Task: estimate the ML-r2SCAN meta-GGA result for ZrTa4BeB6 in C2/c.
Answer: unscreened plasma frequency 3.72 eV

Task: estimate the ML-r2SCAN meta-GGA result for Pd6 Ta1 Zn1 in P4/mmm.
Answer: unscreened plasma frequency 3.58 eV

Task: estimate the ML-r2SCAN meta-GGA result for Co3 Si1 U2 in P63/mmc.
Answer: Drude plasma frequency calculated with r2SCAN 2.81 eV

Task: estimate the ML-r2SCAN meta-GGA result for Y4Ni3Rh in Pmm2.
Answer: unscreened plasma frequency 3.68 eV

Q: What does ML-r2SCAN meta-GGA give for Zr5Cl2Bi2 in Cmce?
A: The unscreened plasma frequency is 1.55 eV.

Task: estimate the ML-r2SCAN meta-GGA result for Fe1 Ge4 Ni5 Sc2 in P-42m.
Answer: unscreened plasma frequency 2.73 eV

Task: estimate the ML-r2SCAN meta-GGA result for Au9 Ca12 Cr6 Ge3 Ir2 in Pmm2.
Answer: unscreened plasma frequency 2.27 eV

Task: estimate the ML-r2SCAN meta-GGA result for Ir2 La2 Ni1 Sc1 Sn3 in Amm2.
Answer: unscreened plasma frequency 2.88 eV

Task: estimate the ML-r2SCAN meta-GGA result for Sc5SeS4 in C2/m.
Answer: unscreened plasma frequency 4.67 eV

Task: estimate the ML-r2SCAN meta-GGA result for Al2 Co1 Ir9 in P4/mmm.
Answer: unscreened plasma frequency 4.00 eV

Task: estimate the ML-r2SCAN meta-GGA result for Au1 Ge2 P4 Si1 in Fmm2.
Answer: unscreened plasma frequency 3.67 eV

Task: estimate the ML-r2SCAN meta-GGA result for Cr6 Dy2 Fe12 Mn9 in Cc.
Answer: unscreened plasma frequency 1.43 eV

Q: What does ML-r2SCAN meta-GGA give for Al5 Nb1 Zr6 in Cmmm?
A: The unscreened plasma frequency is 2.41 eV.

Q: What does ML-r2SCAN meta-GGA give for YCu2Te3 in C2/m?
A: The unscreened plasma frequency is 2.30 eV.

Q: What does ML-r2SCAN meta-GGA give for Pt9 Sc2 Ta1 in P4/mmm?
A: The unscreened plasma frequency is 3.11 eV.

Q: What does ML-r²SCAN+rVV10 give for Bi1 Ca1 In2 in I-4m2?
A: The unscreened plasma frequency is 5.11 eV.